Estimates from a network trained on simulations for real and hypothetical materials (not simulated directly).

Within ML-DFT (PBEsol), the (101) surface of SrGe2Sb9Pd16 (C222) is found to have a work function of 4.5 eV.

Within ML-r2SCAN meta-GGA, the (114) surface of GaCu₆Pd (I4/mmm, #139) is found to have a work function of 4.8 eV.

The (010) surface of Ga₉Ag₂Er₃ (Immm, #71) was studied in an ML model of the study of adsorption in HSE06+D4 (starting from r²SCAN's structures), where its adsorption energy of F by HSE06+D4 equals -2.0 eV.

Within ML-r2SCAN meta-GGA, ScMnKS₃ (Cmcm, #63) is found to have a hole mass of 3 m_e.